Crystal	Symmetry	System	Functional	Formation energy of a close antisite pair [eV]
LaPrAuPb	#216	single Au ↔ Pb site swap, charge: 0	ML-r2SCAN	0.25
In2GaSn2	C2/m	Ga and In on each other's sites, charge: 0	ML-r2SCAN	0.08